Estimated by a model fitted to DFT

- HfZrO4 (space group Pc), nearest-neighbour configuration of the Ga_Zr substitutional defect and Ti on the Hf sublattice, an ordered alloy: ML-estimated HSE06 (remark: shallow levels aren't counted) +1/0 level relative to the VBM 0.66 eV